All values below are estimates from a machine-learned model of what the named method would give, not calculations or measurements. Some random noise has been added.

Property: segregation energy; system: one Se atom in place of a host Si atom at the interface of Mo3Ge (A15) on Si(001) (remark: an idealized interface); ML-estimated r2SCAN value: -2.7 eV.
Entry for F at an interstitial site at the interface that SiGe(001) forms with CaGe (remark: an idealized interface): ML-estimated r2SCAN dopant segregation energy = -3.3 eV.
ML-estimated r2SCAN segregation energy (best interface site versus semiconductor bulk, negative values favour pile-up) for the Y3Ge5/Si(111) heterointerface hosting the Ge-on-Si substitution (remark: an idealized interface): 0.21 eV.
The ML-estimated r2SCAN data give the segregation energy (dopant energy at the best interface site minus that inside the semiconductor) for Ga on a host lattice site located at the Ge(111)/Yb3Ge5 boundary (remark: an idealized interface) as -0.08 eV.
The value we adopt for the ML-estimated r2SCAN+rVV10 relaxed adhesion energy (work per area to split the interface, minimized over which surface keeps the impurity) of the Ni(001)/β-gallia-type Ga2O3(010) junction incorporating 13.8 atoms/nm² of F (remark: this method failed a lab check: a work of adhesion's change between two substrates) is about 0.62 J/m².
Applied to an interface between Os and Si(110) containing a single Ag interstitial (remark: an idealized interface), ML-estimated r2SCAN gives the solute segregation energy (energy with the dopant at its preferred interface site less that with it in the semiconductor) as -1.8 eV.
For one Al atom adsorbed on the sheet with the Hf adatom as its nearest neighbour in monolayer MoS2, the ML-estimated HSE06 pairing energy (isolated neutral defects minus neutral pair, positive if bound) is about 2.2 eV.
Turning to Cu on a host lattice site in the first coordination shell of the Zr interstitial in Ge (Fd-3m), the ML-estimated HSE06 association energy (energy released on pairing, with all species neutral) amounts to about 2.3 eV.
For Ni on the Ge sublattice next to the Sb-on-Ge substitution in germanium, the ML-estimated HSE06 binding energy (separated minus paired, all defects neutral) is 1.1 eV.
Estimated segregation energy for Zn on the Ge sublattice at the interface between CaSi and Ge(001) (remark: an idealized interface) (ML-estimated r2SCAN): -1.4 eV.
The predicted segregation energy (minimum dopant energy over interface sites minus its energy within the semiconductor) for In on a host lattice site at the interface of WGe2 (MoSi2 type) on Ge(111) (remark: an idealized interface), using ML-estimated r2SCAN, is about -0.66 eV.
